# Predictions of a model fitted to DFT for materials that may not exist (not calculations)

- GaAl2Sb3 [Imm2], interstitial H: an ML model of the study of a defect (r2SCAN+rVV10, against HSE06's band edges) (remark: further charges may be stable) defect's formation energy in mid-gap, under the growth that favours it 1.7 eV
- Tl₃Zr gate electrode on ZrO₂, with 2 interfacial O atoms per nm²: ML-DFT-r2SCAN (remark: a learned potential made the glass; this method failed a lab check) effective work function 3.8 eV
- largely disordered Sc3Ru on amorphous HfO2: ML-DFT-r2SCAN (remark: a learned potential made the glass; this method failed a lab check) effective work function 3.4 eV
- glassy Ge₂₀In₅Sn₁₇Te₅₈: ML-r2SCAN+rVV10 (remark: a learned potential made the glass) density 5.8 g/cm³
- Sc₆AgAu₅ [Cmmm]: ML-DFT-r2SCAN plasma frequency 4.7 eV
- Li₅AlH₂F₆ [P4₃32]: ML-r2SCAN+U estimated band gap 6.1 eV
- Ce₂Ag₂Zr₃O₁₀ [Pmmn]: ML-DFT-r2SCAN electronic permittivity 5.1
- melt-quenched amorphous Fe₇₅P₁₈Si₇: ML-DFT-r2SCAN (remark: a learned potential made the glass) formation energy -0.1 eV/atom
- glassy Si₀.₄₅K₀.₄₂Hf₀.₁₃O₁.₃₇: ML-DFT-r2SCAN (remark: a learned potential made the glass) static dielectric constant 7.3
- Sc₃Ga₄Ni₁₀Te₅ [P4/mmm]: ML-DFT-r2SCAN bulk modulus 56 GPa
- InGaP₂(100) (P4̄m2) [zincblende (110)]/Bi₂GeTe₄(0001) (R3̄m) stack: ML-r2SCAN+rVV10 with HSE06 band edges valence offset (film less substrate) 0.0 eV
- Pr₈CoSn₂₄Pt₃ [Cmcm]: ML-DFT-r2SCAN shear modulus 39 GPa
- Li₂Ni₃AsO₈ [R3̄], (011̄2) slab: ML-DFT-r2SCAN surface energy 1.0 J/m2
- TiAl₃(001) (I4/mmm) contact on Ba₂In₂O₅(100) (Ima2): ML-r2SCAN+rVV10 with HSE06 band edges (remark: this method failed a lab check) electron barrier 0.1 eV
- NaNdS₂ [R3̄m], substitutional Cl impurity at the S site (Cl_S): an ML model of the study of a defect (r2SCAN+rVV10, against HSE06's band edges, with one trapped carrier's self-interaction removed) (remark: further charges may be stable) defect's formation energy in mid-gap, under the growth that favours it -0.6 eV
- Ag₈Cd₄TeSe₄S₇ [P1]: ML-r2SCAN, without spin-orbit coupling, over all directions electron effective mass 0.19 m_e
- TbMg(100) (Pm3̄m) contact on Sb₂S₃(100) (Pnma): ML-r2SCAN+rVV10 with HSE06 band edges (remark: this method failed a lab check; 4f levels left out) electron barrier 0.6 eV
- Ba₅La₅Al₆Ni₂Ir₂ [Cmcm]: ML-DFT-r2SCAN formation energy -0.4 eV/atom
- Cs3Li2GaMo4O16 [I-42d]: ML-DFT-r2SCAN estimated band gap 4.7 eV
- glassy As₂₂S₆₈Te₁₀: ML-r2SCAN+rVV10 (remark: a learned potential made the glass) density 3.1 g/cm³
- calcium bromide [Pnnm]: ML-r2SCAN+rVV10 hole mass 2.0 m_e
- Li₂SrSnTe₄ [I4̄2m]: ML-DFT-HSE06 formation energy -1.0 eV/atom
- Ga₅ZnSb₄ [P4/mmm]: ML-r2SCAN+rVV10 estimated band gap 0.0 eV
- GdGaAl₂₂Ge₆O₄₈ [P1]: ML-DFT-r2SCAN bulk modulus 208 GPa